Neural-network predictions:

SrY2Sn3Se4S3 (C2/m) | ML-r2SCAN+rVV10 | predicted dE_g/d ln V: 3.82 eV
Fr₂UCl₆ (P-3m1) | ML-r2SCAN+U | energy offset ΔE to the next same-spin valence band: 0.035 eV
MgRu₂Al₉ (P6/mmm) | ML-r2SCAN | cohesive energy E_c: 4.21 eV per atom
Sc₅IrO₄ (P4/mmm) | ML-r2SCAN | imaginary part of the interband dielectric function at 2 eV: 4.97
BaCu₃O₄ (Cmmm) | ML-r2SCAN shifted to the HSE06 gap | predicted absorption edge offset above E_g: 0.536 eV
LiCdCuGeTeS₃ (Cm) | ML-DD-r2SCANH with spin-orbit coupling | bandgap difference (lowest direct − fundamental, DD-r2SCANH): 0.007 eV
La₄YP₅ (I4) | ML-r2SCAN | highest LO frequency of the IR-active modes: 295 1/cm
LuYInSbO₇ (Imma) | ML-r2SCAN | phonon free energy F_ph(1000 K): -231 meV per atom
SnMn₂Sb₂ (P4/mbm) | ML-r2SCAN | absolute DOS spin polarization at E_F: 2.5 %
Mg4Zn3Sb2S12 (C2/c) | ML-r2SCAN shifted to the HSE06 gap | refractive index in the long-wavelength limit: 2.47
RuSeCl₇ (Pc) | ML-r2SCAN | non-SOC r2SCAN band gap: 0.94 eV
film of MnCoSi on AlN (0001) | ML-r2SCAN with HSE06 band edges (remark: this method failed a lab check) | p-type Schottky barrier: 3.09 eV
Sn2VBr6 (P21/c) | ML-r2SCAN+U and HSE06 | strongest infrared line wavenumber: 146 1/cm
TlHgSeI₃O₁₃ (C2/m) | ML-r2SCAN+rVV10 | mass per unit volume: 6.02 g cm⁻³
Sr₃Ag₄Nb₄ (Immm) | ML-r2SCAN | speed of sound (transverse waves): 1.93 km s⁻¹
MgZn₃Te₄ (P-43m) | ML-r2SCAN+rVV10 and r2SCAN | largest electromechanical coupling k_t²: 0.00 %
interface of Ga₀.₅₆₂₅Al₀.₄₃₇₅Sb with Mg₀.₅₆₂₅Cd₀.₄₃₇₅Se, strained to InAs (110) | ML-HSE06 + spin-orbit coupling | predicted band gap of the second layer: 2.36 eV
Gd₃Pd₁₁ (Immm) | ML-r2SCAN | absolute DOS spin polarization at E_F: 5.6 %
ZrRu on Si(110) | ML-r2SCAN with HSE06 band edges (remark: this method failed a lab check) | p-type Schottky barrier: 0.74 eV
Tm₂SiO₅ (P-1) | ML-r2SCAN | energy separation between the two highest valence bands: 0.028 eV
RuAl (110)/NiSi (011) (MnP type) interface | ML-r2SCAN+rVV10 (remark: this method failed a lab check) | contact angle θ: 72 deg
monoclinic AlWO₄ (20-1)/rhombohedral Ga₂O₃ (10-11) | ML-r2SCAN+rVV10 with HSE06 band edges | band offset CBM(film) − CBM(substrate): -0.94 eV
VMo₇O₁₂ (R-3c) | ML-r2SCAN+U | maximum magnetic moment on an individual atom: 1.77 Bohr magnetons
BaHfTiNbTe₇ (Pm) | ML-r2SCAN+rVV10 | imaginary part of the interband dielectric function at 3 eV: 7.73